Neural-network predictions for possibly hypothetical materials (not calculations).

cubic Mg₂Sn(111) deposited on cubic LaMg₃(111) was studied in ML-r²SCAN+rVV10 (remark: this method failed a lab check), where its work of separation (WoS) equals 1.4 J/m2.
Within ML-r²SCAN+rVV10, hexagonal MnAs(10-10) deposited on orthorhombic TlI(001) (remark: this method failed a lab check) is found to have a work of separation (WoS) of 0.5 J/m2.
Within ML-r²SCAN+rVV10, hexagonal Zr(10-10) deposited on cubic ErSb(100), coincidence cell 2 (remark: this method failed a lab check) is found to have a work of separation (WoS) of 2.2 J/m2.
tetragonal La₂BiO₂(101) deposited on cubic YZn(110), coincidence cell 2 was studied in ML-r²SCAN+rVV10 (remark: this method failed a lab check), where its work of separation (WoS) equals 1.5 J/m2.